## CaNb2O4 (Pnma, orthorhombic)
ML-r2SCAN results
bulk modulus B0: 182 GPa

## I41/amd BaCu2O2(001)/P42/mnm MgF2(100) heterojunction
ML-r2SCAN+rVV10 with HSE06 band edges results
valence band offset of the film with respect to the substrate: 6.28 eV

## amorphous In2O3–ZnO–SnO2 (38.9 mol% In2O3, 40.3 mol% ZnO, 20.8 mol% SnO2)
ML-r2SCAN+rVV10 results
remark: a learned potential made the glass
mass density: 6.57 g/cm³

## C12H17SeP (P21, monoclinic)
ML-HSE06 results
estimated energy gap: 4.49 eV